Machine-learning estimates, not calculations

compound, space group, case, theory, remark, result
cubic BN, -, P on N's site next to interstitial F, ML-estimated HSE06, -, neutral-state association energy 1.02 eV
ZnS, -, "As interstitial carrying total charge -1, zinc-blende", ML-r2SCAN, -, long-range migration barrier 0.78 eV
SiC, P63mc, "sulfur migration by the vacancy mechanism, 4H, on C's site, paired with a vacancy of C, charge +1", surrogate r2SCAN, -, migration barrier 4.08 eV
theta-Al2O3, C2/m, As on the Al site paired with Hf on the Al site, estimated HSE06, -, binding energy for E_F pinned at the conduction band's bottom 0.74 eV
diamond cubic Si, Fd-3m, Sb_Si substitutional defect next to an extra Mn atom between lattice sites, surrogate HSE06, -, binding energy (positive if they attract) (between neutral defects) 0.2 eV
wurtzite GaN, P63mc, complex of rhenium in place of one gallium atom and substitutional antimony on the gallium sublattice, ML-HSE06, shallow levels aren't counted, transition level for +1/0 relative to the VBM 3.08 eV
ZrO2, -, "interstitial Nb atom with charge +2, monoclinic", ML-predicted HSE06, -, migration barrier 2.62 eV
HfZrO4, Pc, "complex of one Al atom in place of a host Zr atom and Lu occupying one Hf site at nearest-neighbour separation, an ordered alloy", ML-HSE06, -, binding energy associated with Al_Zr(+1) + Lu_Hf(0) → Al_Zr–Lu_Hf(+1) 1.21 eV
2H-WS2, P63/mmc, complex of arsenic at a sulfur site and yttrium replacing a tungsten atom, ML-HSE06, -, energy gain upon As_S(0) + Y_W(-1) → As_S–Y_W(-1) 0.16 eV
β-Ga2O3, -, Al_Ga-N_O pair, ML-HSE06, -, reaction energy gain for Al_Ga(0) + N_O(+1) → Al_Ga–N_O(+1) -0.15 eV
bixbyite Y2O3, -, C at an O site next to N in place of one O atom, ML-estimated HSE06, -, reaction energy gain for C_O(-2) + N_O(-1) → C_O–N_O(-3) -0.44 eV
HfO2, P21/c, "migration of interstitial W, monoclinic, charge 0", ML-predicted r2SCAN, -, migration barrier 2.86 eV
quartz-type GeO2, -, nearest-neighbour configuration of the Al-on-Ge substitution and the As-on-O substitution, surrogate HSE06, -, complex binding energy with E_F at the host's own trapped hole's level 4.17 eV
C, Fd-3m, 1NN complex of an interstitial Cl atom with the As-on-C substitution, estimated HSE06, shallow levels aren't counted, transition level above valence band (+2/+1) 1.66 eV
Sc2O3, Ia-3, "Bi migration by the interstitial mechanism, bixbyite, charge +5", ML-r2SCAN, -, migration barrier 2.55 eV
B1 MgO, -, Ti_Mg-Ti_Mg pair, ML-HSE06, -, neutral binding energy 0.35 eV